BP (F-43m, no. 216) by ML-DFT (r2SCAN) → max. thickness-shear k² 0.1 %
ScAgTeSe (P21, no. 4) by ML-r²SCAN+rVV10 and r²SCAN → max. thickness-shear k² 2.5 %
AgCd2YS4 (Cm, no. 8) by ML-r²SCAN+rVV10 and r²SCAN → max. thickness-shear k² 8.0 %
Ba4Tl6O13 (Iba2) by ML-DFT (r2SCAN) → max. thickness-shear k² 1.6 %
Zn4Si4GeB6O23 (Cc, no. 9) by ML-DFT (r2SCAN) → max. thickness-shear k² 0.5 %
NaCa3Be3(BO3)3F4 (R3m, no. 160) by ML-DFT (r2SCAN) → max. thickness-shear k² 10.0 %
NdAgTeSe (P21, no. 4) by ML-r²SCAN+rVV10 and r²SCAN → max. thickness-shear k² 2.3 %
Ba4Al6O12Se (I-43m, no. 217) by ML-DFT (r2SCAN) → max. thickness-shear k² 2.7 %
Ni3CaO4 (I4mm, no. 107) by ML-DFT (r2SCAN) → max. thickness-shear k² 0.4 %
TlCa(CO3)F (P-62m, no. 189) by ML-DFT (r2SCAN) → max. thickness-shear k² 1.1 %
Cs16W7O29 (Pm, no. 6) by ML-DFT (r2SCAN) → max. thickness-shear k² 1.0 %
ScAsP (P21) by ML-r²SCAN+rVV10 and r²SCAN → max. thickness-shear k² 0.5 %
SrSeO3 (C2, no. 5) by ML-DFT (r2SCAN) → max. thickness-shear k² 2.2 %
Be3Al6Se4S8 (I-42m, no. 121) by ML-DFT (r2SCAN) → max. thickness-shear k² 0.4 %
MnAsO4 (I41md, no. 109) by ML-r²SCAN+U and HSE06 → max. thickness-shear k² 1.7 %
BeBr2 (P3m1) by ML-r²SCAN+rVV10 and r²SCAN → max. thickness-shear k² 0.9 %
TlMn(CO3)F (P-6c2, no. 188) by ML-r²SCAN+U and HSE06 → max. thickness-shear k² 1.2 %
Ra4P2O (I4mm, no. 107) by ML-r²SCAN+rVV10 and r²SCAN → max. thickness-shear k² 2.9 %
CsZn2(BO3)Br2 (R32) by ML-DFT (r2SCAN) → max. thickness-shear k² 1.0 %
Cr3WO7 (C2221, no. 20) by ML-r²SCAN+U and HSE06 → max. thickness-shear k² 0.5 %
Ba2GdAlS5 (Cmc21) by ML-r²SCAN+rVV10 and r²SCAN → max. thickness-shear k² 0.9 %
Sr2Ga2SiO7 (P21) by ML-DFT (r2SCAN) → max. thickness-shear k² 0.7 %
SrZn3ScGaO7 (P63mc, no. 186) by ML-DFT (r2SCAN) → max. thickness-shear k² 12.2 %
Y3MnGaS7 (P1, no. 1) by ML-r²SCAN and HSE06 → max. thickness-shear k² 4.8 %
KNO3 (R3m, no. 160) by ML-DFT (r2SCAN) → max. thickness-shear k² 12.0 %
Na10SrGe12 (I-43m, no. 217) by ML-DFT (r2SCAN) → max. thickness-shear k² 1.6 %
Zn3CdS4 (R3m, no. 160) by ML-DFT (r2SCAN) → max. thickness-shear k² 1.1 %
NbO(NO4) (Pna21, no. 33) by ML-DFT (r2SCAN) → max. thickness-shear k² 1.2 %
NiAl2SnO6 (P1) by ML-r²SCAN+U and HSE06 → max. thickness-shear k² 1.8 %
CeZr7O16 (P1) by ML-DFT (r2SCAN) → max. thickness-shear k² 3.2 %
Li3AlGeO5 (Pna21) by ML-DFT (r2SCAN) → max. thickness-shear k² 9.5 %
CaI2 (P3m1, no. 156) by ML-r²SCAN+rVV10 and r²SCAN → max. thickness-shear k² 0.8 %